Machine-learning estimates, not calculations

P4/mbm Nb3B2(111) on P63/mmc ZrNi3(10-10) by estimated r2SCAN+rVV10 → work of separation 4.9 J/m²